Surrogate-model predictions

crystal	space group	case	functional	result
wurtzite GaN	P63mc	C on N's site next to Ga on N's site	ML-HSE06 hybrid DFT	E_b ((C_N-Ga_N)[-] from C_N[-] + Ga_N[0], energy released on pairing) 0.66 eV
diamond-cubic germanium	Fd-3m, no. 227	pair made of tin on a lattice site and an interstitial nickel atom (Sn_Ge–Ni_i)	ML-estimated HSE06 hybrid DFT	E_b ((Sn_Ge-Ni_i)[0] from Sn_Ge[0] + Ni_i[0], energy released on pairing) -0.03 eV
theta-Al2O3	C2/m	Si on O's site next to interstitial Fe	ML-predicted HSE06 hybrid DFT	E_b ((Si_O-Fe_i)[+] from Si_O[0] + Fe_i[+], energy released on pairing) 1.42 eV
zinc-blende SiGe	F-43m	F on Si's site next to Se on Si's site, an ordered alloy	ML-HSE06 hybrid DFT	E_b ((F_Si-Se_Si)[2+] from F_Si[+] + Se_Si[+], energy released on pairing) 0.66 eV
m-hafnium dioxide	-	pair made of boron incorporated on the hafnium sublattice and scandium incorporated on the hafnium sublattice (B_Hf–Sc_Hf)	ML-HSE06 hybrid DFT	E_b ((B_Hf-Sc_Hf)[+] from B_Hf[+] + Sc_Hf[0], energy released on pairing) 1.16 eV
wurtzite BeO	P63mc	Hf on Be's site next to Re on Be's site	surrogate HSE06 hybrid DFT	E_b ((Hf_Be-Re_Be)[2+] from Hf_Be[2+] + Re_Be[0], energy released on pairing) 0.69 eV
A-lanthanum(III) oxide	-	pair made of silicon incorporated on the oxygen sublattice and an interstitial cobalt atom (Si_O–Co_i)	estimated HSE06 hybrid DFT	E_b ((Si_O-Co_i)[0] from Si_O[-] + Co_i[+], energy released on pairing) 0.96 eV
zinc-blende gallium(III) arsenide	F-43m, no. 216	pair made of indium incorporated on the gallium sublattice and rhenium incorporated on the gallium sublattice (In_Ga–Re_Ga)	surrogate HSE06 hybrid DFT	E_b ((In_Ga-Re_Ga)[2+] from In_Ga[0] + Re_Ga[2+], energy released on pairing) 0.02 eV
beta-Ga2O3	C2/m	P on O's site next to a vacancy of Ga	ML-estimated HSE06 hybrid DFT	E_b ((P_O-Va_Ga)[0] from P_O[+] + Va_Ga[-], energy released on pairing) 4.5 eV
zinc-blende gallium(III) phosphide	-	pair made of magnesium incorporated on the gallium sublattice and an interstitial manganese atom (Mg_Ga–Mn_i)	ML-predicted HSE06 hybrid DFT	E_b ((Mg_Ga-Mn_i)[0] from Mg_Ga[-] + Mn_i[+], energy released on pairing) 0.7 eV
cubic diamond (carbon)	-	pair made of beryllium on a lattice site and beryllium on a lattice site (Be_C–Be_C)	ML-estimated HSE06 hybrid DFT	E_b ((Be_C-Be_C)[+] from Be_C[0] + Be_C[+], energy released on pairing) 4.34 eV
alpha-quartz silicon dioxide	P3221, no. 154	pair made of selenium incorporated on the oxygen sublattice and an interstitial fluorine atom (Se_O–F_i)	ML-predicted HSE06 hybrid DFT	E_b (neutral defects, energy released on pairing) 1.9 eV
monoclinic zirconium oxide	-	pair made of carbon incorporated on the zirconium sublattice and chlorine incorporated on the oxygen sublattice (C_Zr–Cl_O)	surrogate HSE06 hybrid DFT	E_b (Fermi level at the host's own trapped hole's level, energy released on pairing) 1.67 eV
diamond cubic Si	Fd-3m	Al on Si's site next to interstitial Mn	estimated HSE06 hybrid DFT	E_b (E_F = E_v + E_g/2, energy released on pairing) 1.04 eV
CuAu-I ordered In0.5Ga0.5As	P-4m2, no. 115	pair made of a vacant gallium site and an interstitial fluorine atom (Va_Ga–F_i), alloy in an ordered configuration	ML-estimated HSE06 hybrid DFT	E_b ((Va_Ga-F_i)[0] from Va_Ga[-] + F_i[+], energy released on pairing) 1.39 eV
2H-tungsten disulphide	P63/mmc, no. 194	pair made of bromine incorporated on the sulfur sublattice and carbon incorporated on the tungsten sublattice (Br_S–C_W)	ML-HSE06 hybrid DFT	E_b (neutral defects, energy released on pairing) 1.96 eV
zinc-blende cadmium(II) telluride	F-43m, no. 216	pair made of fluorine incorporated on the tellurium sublattice and a vacant tellurium site (F_Te–Va_Te)	ML-predicted HSE06 hybrid DFT	E_b ((F_Te-Va_Te)[+] from F_Te[+] + Va_Te[0], energy released on pairing) 0.51 eV
tetragonal rutile stannic oxide	-	pair made of lithium incorporated on the tin sublattice and a vacant tin site (Li_Sn–Va_Sn)	surrogate HSE06 hybrid DFT	E_b ((Li_Sn-Va_Sn)[0] from Li_Sn[0] + Va_Sn[0], energy released on pairing) 2.18 eV
zinc-blende InP	F-43m	Al on In's site next to Mg on In's site	surrogate HSE06 hybrid DFT	E_b (n-type limit, E_F = E_c, energy released on pairing) -0.01 eV
indium gallium zinc oxide	P2/m, no. 10	pair made of barium incorporated on the gallium sublattice and iron incorporated on the gallium sublattice (Ba_Ga–Fe_Ga), alloy in an ordered configuration	surrogate HSE06 hybrid DFT	E_b (n-type limit, E_F = E_c, energy released on pairing) -0.1 eV
sphalerite zinc(II) selenide	-	pair made of silicon incorporated on the zinc sublattice and an interstitial sodium atom (Si_Zn–Na_i)	ML-predicted HSE06 hybrid DFT	E_b ((Si_Zn-Na_i)[3+] from Si_Zn[2+] + Na_i[+], energy released on pairing) -0.8 eV
HfSiO4	I41/amd	Cd on Hf's site next to Zr on Si's site	surrogate HSE06 hybrid DFT	E_b (neutral defects, energy released on pairing) 0.5 eV
HfZrO4	Pc	Al on Zr's site next to a vacancy of O, an ordered alloy	ML-estimated HSE06 hybrid DFT	E_b ((Al_Zr-Va_O)[3-] from Al_Zr[-] + Va_O[2-], energy released on pairing) -0.25 eV
wurtzite aluminium nitride	-	pair made of oxygen incorporated on the nitrogen sublattice and tin incorporated on the aluminum sublattice (O_N–Sn_Al)	estimated HSE06 hybrid DFT	E_b ((O_N-Sn_Al)[2+] from O_N[+] + Sn_Al[+], energy released on pairing) -0.88 eV
3C-carborundum	F-43m, no. 216	pair made of arsenic incorporated on the carbon sublattice and arsenic incorporated on the carbon sublattice (As_C–As_C)	estimated HSE06 hybrid DFT	E_b (neutral defects, energy released on pairing) -0.52 eV
beta-trisilicon tetranitride	-	pair made of manganese incorporated on the silicon sublattice and phosphorus incorporated on the silicon sublattice (Mn_Si–P_Si)	ML-HSE06 hybrid DFT	E_b ((Mn_Si-P_Si)[5-] from Mn_Si[2-] + P_Si[3-], energy released on pairing) -1.57 eV
rutile germanium oxide	P42/mnm, no. 136	pair made of arsenic incorporated on the germanium sublattice and chlorine incorporated on the oxygen sublattice (As_Ge–Cl_O)	estimated HSE06 hybrid DFT	E_b (neutral defects, energy released on pairing) 1.22 eV
bixbyite In2O3	Ia-3	B on In's site next to interstitial H	ML-predicted HSE06 hybrid DFT	E_b (E_F = E_v + E_g/2, energy released on pairing) 0.89 eV
rhombohedral lanthanum aluminum oxide	-	pair made of carbon incorporated on the oxygen sublattice and lithium incorporated on the lanthanum sublattice (C_O–Li_La)	ML-estimated HSE06 hybrid DFT	E_b (p-type limit, E_F = E_v, energy released on pairing) 2.12 eV
fluorite calcium difluoride	-	pair made of antimony incorporated on the calcium sublattice and scandium incorporated on the calcium sublattice (Sb_Ca–Sc_Ca)	ML-predicted HSE06 hybrid DFT	E_b (E_F = E_v + E_g/2, energy released on pairing) -0.28 eV
anatase titania	-	pair made of fluorine incorporated on the oxygen sublattice and lutetium incorporated on the titanium sublattice (F_O–Lu_Ti)	ML-HSE06 hybrid DFT	E_b ((F_O-Lu_Ti)[0] from F_O[+] + Lu_Ti[-], energy released on pairing) 0.12 eV
magnesia	Fm-3m, no. 225	pair made of scandium incorporated on the magnesium sublattice and tin incorporated on the magnesium sublattice (Sc_Mg–Sn_Mg)	ML-HSE06 hybrid DFT	E_b ((Sc_Mg-Sn_Mg)[0] from Sc_Mg[0] + Sn_Mg[0], energy released on pairing) 0.58 eV